A fitted model's guesses for possibly hypothetical materials (not first-principles results)

| crystal | method | remark | electron barrier [eV] |
|---|---|---|---|
| TiN on 4H-SiC(0001) | ML-r²SCAN with HSE06 band edges | this method failed a lab check | 1.67 |
| PtSn<sub>2</sub> on top of aluminum nitride (10-10) | ML-r²SCAN with HSE06 band edges | this method failed a lab check | 2.86 |
| titanium carbide on top of silicon (001), with Se segregation | ML-r²SCAN with HSE06 band edges | this method failed a lab check | 0.22 |
| RuZn<sub>3</sub> on top of aluminum nitride (0001) | ML-r²SCAN with HSE06 band edges | this method failed a lab check | 2.68 |
| WNi<sub>4</sub> on top of AlGaN<sub>2</sub> (0001) | ML-r²SCAN with HSE06 band edges | this method failed a lab check | 1.84 |
| Y<sub>3</sub>Au<sub>2</sub> on top of gallium nitride (10-10) | ML-r²SCAN with HSE06 band edges | this method failed a lab check | 0.86 |
| Hf5Si3 on CdTe(110) | ML-r²SCAN with HSE06 band edges | this method failed a lab check | -0.05 |
| YGe on top of AlGaN<sub>2</sub> (0001) | ML-r²SCAN with HSE06 band edges | this method failed a lab check | 1.32 |
| cobalt distannide on top of H-terminated diamond (111) | ML-r²SCAN with HSE06 band edges | this method failed a lab check | 4.86 |
| MgIn on GaN(0001) | ML-r²SCAN with HSE06 band edges | this method failed a lab check | 1.22 |
| YSe on ZnS(001) | ML-r²SCAN with HSE06 band edges | this method failed a lab check | 0.94 |
| ZrAg on diamond(110) | ML-r²SCAN with HSE06 band edges | this method failed a lab check | 4.37 |
| tungsten digermanide on top of 3C-SiC (001) | ML-r²SCAN with HSE06 band edges | this method failed a lab check | 0.48 |
| copper disulfide on top of InAlAs<sub>2</sub> (110) | ML-r²SCAN with HSE06 band edges | this method failed a lab check | 0.59 |
| HfPd3 on β-Ga2O3(001) | ML-r²SCAN with HSE06 band edges | this method failed a lab check | 0.32 |
| LaIr<sub>5</sub> on top of boron phosphide (001) | ML-r²SCAN with HSE06 band edges | this method failed a lab check | 1.18 |
| platinum silicide on top of gallium nitride (000-1) | ML-r²SCAN with HSE06 band edges | this method failed a lab check | 0.70 |
| nickel diarsenide on top of β-Ga<sub>2</sub>O<sub>3</sub> (001) | ML-r²SCAN with HSE06 band edges | this method failed a lab check | 1.11 |
| Mo3Si on β-Ga2O3(100) | ML-r²SCAN with HSE06 band edges | this method failed a lab check | 0.36 |
| PtSn<sub>2</sub> on top of O-terminated diamond (111) | ML-r²SCAN with HSE06 band edges | this method failed a lab check | 4.17 |
| barium monosilicide on top of aluminum nitride (000-1) | ML-r²SCAN with HSE06 band edges | this method failed a lab check | 3.01 |
| α-FeSi<sub>2</sub> on top of zinc oxide (10-10) | ML-r²SCAN with HSE06 band edges | this method failed a lab check | -0.12 |
| RhGa on β-Ga2O3(100) | ML-r²SCAN with HSE06 band edges | this method failed a lab check | 0.52 |
| Nb<sub>6</sub>C<sub>5</sub> on top of InAlAs<sub>2</sub> (001) | ML-r²SCAN with HSE06 band edges | this method failed a lab check | 0.45 |
| Hf<sub>3</sub>Rh<sub>5</sub> on top of 3C-SiC (110) | ML-r²SCAN with HSE06 band edges | this method failed a lab check | 0.68 |
| zirconium trialuminide on top of zinc oxide (000-1) | ML-r²SCAN with HSE06 band edges | this method failed a lab check | -0.09 |
| ZrRu<sub>2</sub> on top of aluminum arsenide (001) | ML-r²SCAN with HSE06 band edges | this method failed a lab check | 0.73 |
| Pd2Ga on Ge(111) | ML-r²SCAN with HSE06 band edges | this method failed a lab check | 0.65 |
| ScGa on top of Ga<sub>2</sub>AsSb (001) | ML-r²SCAN with HSE06 band edges | this method failed a lab check | -0.05 |
| LaPb<sub>3</sub> on top of germanium (110) | ML-r²SCAN with HSE06 band edges | this method failed a lab check | 0.59 |
| Ti<sub>5</sub>Sn<sub>3</sub> on top of aluminum nitride (000-1) | ML-r²SCAN with HSE06 band edges | this method failed a lab check | 2.45 |
| VRh on top of zinc oxide (10-10) | ML-r²SCAN with HSE06 band edges | this method failed a lab check | -0.12 |